| Compound | Method | Remark | Result |
|---|---|---|---|
| AlAs/GaAs0.125P0.875 on GaP(001) | ML-HSE06 with spin–orbit coupling | this method failed a lab check | valence band discontinuity ΔE_v (positive if higher in AlAs) 0.01 eV |
| GaP0.25Sb0.75/Hg0.4375Zn0.5625S0.4375Se0.4375Te0.125 interface, strained to InP (001) | ML-HSE06 with spin–orbit coupling | this method failed a lab check | valence band discontinuity ΔE_v (positive if higher in GaP0.25Sb0.75) 0.99 eV |
| Si/Si0.71875Ge0.28125 interface, strained to Si0.75Ge0.25 (110) | ML-HSE06 with spin–orbit coupling | this method failed a lab check | valence band discontinuity ΔE_v (positive if higher in Si) -0.19 eV |
| AlAs0.9375P0.0625/GaAs0.875P0.125 interface, strained to GaAs (001) | ML-HSE06 with spin–orbit coupling | this method failed a lab check | valence band discontinuity ΔE_v (positive if higher in AlAs0.9375P0.0625) -0.58 eV |